These calculated values have been blurred a little, so none is exact.

Our approximate r2SCAN+rVV10 with HSE06 band edges estimate of the conduction band discontinuity ΔE_c (positive if higher in Mo0.75W0.25Te2) for monolayer Mo0.75W0.25Te2 stacked on monolayer ZrSeS (remark: unreliable, as it has next to no gap) is about 0.86 eV.
Approximate HSE06+SOC valence band discontinuity ΔE_v (positive if higher in GaAs0.25Sb0.75) for GaAs0.25Sb0.75/InAs on GaAs0.0625Sb0.9375(001): about 0.60 eV.
With the approximate r²SCAN functional, the unrelaxed work of adhesion for Al2O3 covered by crystalline WZrC2, with 2 O/nm² at the interface (remark: a learned potential made the glass) works out to 2.73 J/m².
Checked the approximate r²SCAN highest transition state energy for dopant hopping for V_{Ga}-mediated In_{Ga} diffusion in gallium mononitride (3- charge state) and got 1.59 eV.
In approximate r²SCAN, the grain boundary segregation energy for the lowest-energy site associated with Pt with Cr in solid solution (900 K) is 0.05 eV.
If you need the donor level (+1/0) above E_v for F on O's site in monoclinic ZrO2 (P21/c), approximate HSE06 gives about 4.91 eV.
Here the electron barrier height shift for P for Si in plane 5 (site 3, with 4 Si as neighbours) at a contact of amorphous Ti0.50Si0.50 on Si, wide sample 3 is given by approximate r2SCAN (VASP, relaxed) as -0.19 eV.
Checked the approximate PBE0 acceptor level (0/-1) above E_v for Si-site B next to Si-site C in α-quartz silicon(IV) oxide (P3221, #154) and got 3.9 eV.
With approximate r2SCAN (VASP, unrelaxed), the segregation energy ΔE_seg vs. bulk for a-Ti0.50(Si,Ge)0.50/Si0.5Ge0.5 contact sample 17 with interstitial P in the film (site 3, neighbors: 2 Ti, 2 Ge, 2 Si) is -0.1 eV.
Within the approximate HSE06 approximation, the segregation energy from bulk GaAs for phosphorus occupying the arsenic site at the boundary between the Al0.25Ga0.75As layer and the underlying GaAs(001) (1.56 x 10^14 cm^-2) takes the value 0.03 eV.
Modelling In on Zn's site next to Si on Zn's site in wurtzite ZnO (P63mc) with approximate r²SCAN, one finds that the lowest energy found at a separation of 4.56 Å relative to the nearest-neighbor pair (charge state +3) is -0.2 eV.
The predicted work of separation per unit area for the NiSi(001)/Zr3GeO8(001) interface (remark: this method failed a lab check: work of separation), using approximate r2SCAN+rVV10, is 1.7 J/m².
The approximate r²SCAN number for the grain boundary segregation energy for the lowest-energy site of Pd with N in solid solution (800 K) is -0.43 eV.
Modelling monolayer BiOBr stacked on monolayer MoSi2N4 (remark: this method failed a lab check: barrier for holes) with approximate r2SCAN+rVV10 with HSE06 band edges, one finds that the valence band discontinuity ΔE_v (positive if higher in MoSi2N4) is about 1.65 eV.
The predicted upper bound for the barrier height of long-range 3-D migration for interstitial K diffusion in hexagonal lanthanum sesquioxide (P-3m1, #164, 1+ charge state), using approximate r²SCAN, is about 2.77 eV.
The value we adopt for the approximate r²SCAN migration barrier in all three dimensions of interstitial Ti diffusion in fluorite-type calcium difluoride (Fm-3m, #225, 2+ charge state, unpaired electrons: 2) is 3.55 eV.
Q: What is the approximate r²SCAN upper bound for the barrier height of long-range 3-D migration for Y migration by the vacancy mechanism in GaN (P63mc, wurtzite, on Ga's site, paired with a vacancy of Ga, charge -3)? A: about 2.88 eV.
